Read every value below as a machine-learned estimate of what the stated method would give, not as a calculation or measurement. Some random noise has been added.

For the defect binding energy (pair and separate parts all uncharged, positive means bound) for the first-neighbour pair formed by the Pt_i defect and the Cr interstitial in Ge (Fd-3m), the estimated HSE06 value is about 1.4 eV.
For a system consisting of Sn(100) bonded to Hf-ended SrHfO3(101) (orthorhombic perovskite structure) with N at a dose of 3.0e14 cm^-2 in between (remark: not checked against measurements), the estimated r2SCAN relaxed work of separation is 0.5 J/m2.
For TiN(001) deposited over S at 0.40 monolayer coverage on Al-ended V2AlC(0001) (211 MAX structure) (remark: this method has passed no lab check, and failed one on pairs that react), the estimated r2SCAN+rVV10 relaxed separation energy per unit area is 1.4 J/m².
Checked the estimated HSE06 pair binding strength (energy by which the neutral pair lies below its separate neutral constituents) for As occupying one Si site and one In atom in place of a host Ge atom on neighbouring sites in SiGe, ordered as zinc blende (the real alloy is random) and got about 1.88 eV.
Estimated HSE06 predicts the pair binding energy (energy of the isolated neutral defects minus that of the neutral pair) for the nearest-neighbour configuration of P on the Se sublattice and the B-on-W substitution in bulk 2H-WSe2 to be 0.4 eV.
Note on germanium with substitutional Ru sitting right next to interstitial W (remark: all defects neutral): binding energy with estimated HSE06 is 1.8 eV.
Estimated binding energy (drop in energy from two distant neutral defects to one neutral pair) for an extra F atom between lattice sites in the first coordination shell of Ba substituting for Mg in MgO (estimated HSE06): about 1.4 eV.
